Learned estimates of DFT results for materials that may not exist

* ZrB₈C₇ (No. 166), boron diffusion via vacancies, path: the easiest: ML-r2SCAN on a learned potential's paths E_mig 1.9 eV